According to ML-r2SCAN, Ac3LaHf6Ti2N12 (I4mm) has an electrical resistivity at 300 K of 39.2 uOhm cm.
According to ML-r2SCAN+rVV10, a-Zn0.68Ga0.13In0.13Sn0.06Ox (remark: a learned potential made the glass) has a Young's modulus (Y) of 100 GPa.
At the ML-r2SCAN level, Ag6ZnTi (P-6m2, no. 187) shows a rigidity modulus of 30.1 GPa.
At the ML-r2SCAN level, Mg3V2S8 (Cmce) shows a ΔEf of -1.22 eV/atom.
At the ML-r2SCAN+rVV10 level, Cs3Na3Sc2Bi4 (Ibam, no. 72) shows an effective mass of electrons of 1.34 mₑ.
At the ML-r2SCAN+rVV10 level, a film of hexagonal zinc oxide (10-10) on trigonal neodymium oxyselenide (01-11) (remark: this method failed a lab check) shows a W_sep of 1.23 J/m^2.
At the ML-r2SCAN with HSE06 band edges level, the Se self-interstitial (Se_i) in Zn5Se4O (R3m, no. 160) (remark: further charges may be stable) shows an E(1+/0) - E_VBM of 0.39 eV.
At the ML model of a dielectric-dependent hybrid + spin-orbit coupling level, the junction between lanthanum scandate and lead titanate, (001) orientation, at the in-plane lattice constant of Ba0.5Sr0.5TiO3 (remark: this method failed a lab check) shows a valence band step from PbTiO3 to LaScO3 of -1.09 eV.
At the ML-r2SCAN level, the (010) LaMoB4 surface (Pbam, no. 55) (from the bulk band edges) shows an IP of 3.74 eV.
According to ML-r2SCAN+rVV10, BaAgBiTe2Se (P21/m, no. 11) has an effective mass of electrons of 0.31 mₑ.
At the ML-r2SCAN level, Sc3Cu3Sn3Pd2S16 (P2/c, no. 13) shows an estimated energy gap of 0.35 eV.
According to ML-r2SCAN, LaCo2In (Fm-3m) has a rigidity modulus of 33.2 GPa.